compound; symmetry; theory; hole mass [m_e]
Pd₃Tl₃Cs₉Br₁₂Cl₅; P3̄; ML-r2SCAN+rVV10; 5.8